Estimates for ideal, clean interfaces

ML-predicted r²SCAN+rVV10 gives Fm-3m ThN(110) on P63/m Nb3Te4(10-10) an interface separation energy of 2.25 J/m².
ML-predicted r²SCAN+rVV10 predicts that Pm-3m ZrRu(110) on Imma BaAg2(112) has an interface separation energy of 2.05 J/m².
ML-predicted r²SCAN+rVV10 gives the Y2Si2O7(111)–Cu(111) interface (remark: this method failed a lab check: a work of adhesion's change between two substrates) a work of interfacial separation per unit area of 0.79 J/m².
ML-predicted r²SCAN+rVV10 predicts that Cmcm ZrTe5(010) on P6422 TaSi2(10-10) has an interface separation energy of 1.27 J/m².